Crystal & Space group & Theory & Hole effective mass [m_e] \\
\hline
K₆Sb₄Se₉ & P1 & ML-r2SCAN & 3.4 \\